crystal	space group	method	result
V₅FrTe₈	C2/m	ML-r2SCAN+rVV10	largest atomic moment 2.12 μB
GaRu₄Lu₂Ge₃	P4̄m2	ML-r2SCAN	elastic constant (C12) 134 GPa